- ordered Cs1.5K0.5S [Fm-3m, No. 225], Cu_{i}, Δμ at the growth limit of lowest defect ΔHf: ML-r2SCAN with HSE06 band edges (remark: further charges may be stable) formation energy (EF = Eg/2) 1.21 eV
- ordered Mg0.25Zn0.75Te [P-43m, No. 215], neutral V_{Te}, tellurium chemical potential at its upper limit: ML-r2SCAN meta-GGA formation energy 3.61 eV
- Sn–In–Al–O glass (17.2 at.% Sn, 17.2 at.% In, 2.2 at.% Al and 63.4 at.% O): ML-r2SCAN meta-GGA (remark: a learned potential made the glass) static dielectric constant 15.2
- CdTe (100)/HfS3 (001) interface: ML-r2SCAN+rVV10 (remark: this method failed a lab check) work of separation per unit area 0.20 J m⁻²
- K4Na4SrCa3Sn4 [F-43m], at 300 K: ML-r2SCAN meta-GGA κL (isotopically pure) 0.78 W/mK
- AsSbTeSe glass (atomic ratio As:Sb:Te:Se = 31:25:20:24): ML-r2SCAN+D3 (remark: a learned potential made the glass) estimated energy gap excluding band tails 1.19 eV
- Hf–Al–Zr–O–N glass (29.7 at.% Hf, 9.1 at.% Al, 2.5 at.% Zr, 20 at.% O and 38.7 at.% N): ML-r2SCAN+rVV10 (remark: a learned potential made the glass) Young modulus 170 GPa
- Al3FeTe4As12Se12 [P2_1/c, No. 14]: ML-r2SCAN+rVV10 shear modulus of elasticity 12.0 GPa